These calculated values have been blurred a little, so none is exact

[approximate HSE06] silicon, complex of tin on the silicon site and a Cl_i interstitial (remark: at or just beyond a band edge in HSE06): ε(0/-1) − E_V = 1.35 eV
[approximate HSE06] monoclinic HfO2 (P21/c), Nb substituting for Hf adjacent to a single O interstitial: fixed-charge binding energy for Nb_Hf(+1) + O_i(-2) → Nb_Hf–O_i(-1) = 1.21 eV
[approximate HSE06] wurtzite GaN (P63mc), first-neighbour pair formed by a single F atom replacing N and Be substituting for Ga: binding energy for E_F pinned at the valence band's top = 1.36 eV
[approximate HSE06] monoclinic ZrO2, Si on Zr's site next to a vacancy of O: ε(0/-1) above the valence band maximum = 4.54 eV
[approximate HSE06] low quartz (SiO2), S_O-S_O complex: energy gain upon S_O(0) + S_O(0) → S_O–S_O(0) = 0.17 eV
[approximate HSE06] bulk 2H-MoS2, complex of a vacant S site and a missing S atom (remark: v_S–v_S(-3) has its parts in two layers; v_S–v_S(-4) has its parts in two layers; v_S–v_S(-4) may not be converged; at or just beyond a band edge in HSE06): depth of the -3/-4 level below the CBM = 0.21 eV
[approximate HSE06] h-BN, H_i-H_i pair: pair binding energy for a Fermi level at mid-gap = 2.38 eV
[approximate HSE06] AlAs (F-43m), +1 state of Co on interstitial sites, zinc-blende, unpaired electrons: 2: migration barrier (in all three dimensions) = 0.53 eV
[approximate HSE06] theta-Al2O3, nearest-neighbour pair of one N atom in place of a host O atom and interstitial H: binding energy (positive if they attract) (N_O(+1) + H_i(+1) → N_O–H_i(+2)) = -0.11 eV
[approximate r2SCAN] GeO2 (P42/mnm), Sc on the Ge site paired with a Ge vacancy in charge state -5, rutile (remark: The guest and the vacancy have formal charges of one sign, so they may repel, and be kept together only by the definition): diffusion barrier (along [0 0 1]) = 2.96 eV
[approximate HSE06] hexagonal La2O3, Sr_La-Sr_La pair: pair binding energy for a Fermi level at mid-gap = -0.18 eV
[approximate r2SCAN] Ag (Fm-3m), Re_Ag bound to a nearest-neighbour Ag vacancy, fcc (remark: The lowest form has the vacancy as far from the guest as the definition allows, so they may repel, and be kept together only by the definition): activation energy for migration (in all three dimensions) = 0.76 eV
[approximate HSE06] 4H-SiC, O at an interstitial site immediately neighbouring substitutional Ga on the Si site: complex binding energy, Ga_Si(-1) + O_i(0) → Ga_Si–O_i(-1) = -0.61 eV
[approximate HSE06] wurtzite AlN, substitutional Mg on the Al site paired with the Sc-on-Al substitution at nearest-neighbour distance: 0/-1 level, VBM-referenced = 0.71 eV
[approximate HSE06] bixbyite In2O3, carbon substituting for oxygen next to a zinc atom occupying an indium site: neutral complex dissociation energy = 3.69 eV
[approximate r2SCAN] zinc-blende ZnS, +1 state of Ti_int, unpaired electrons: 3 (remark: If the spin changes on the way, to 1 unpaired electrons, the barrier in r2SCAN could be as low as 1.22 eV; If the spin changes on the way, to 1 unpaired electrons, the barrier in HSE06 could be as low as 1.34 eV): migration energy (in all three dimensions) = 1.45 eV